## Ba1 O6 V2 [Pnma, #62]
ML-r²SCAN+rVV10 results
bulk modulus: 77 GPa

## Li1 S4 Sn3 [I4/mmm, #139]
ML-r²SCAN+rVV10 results
bulk modulus: 61 GPa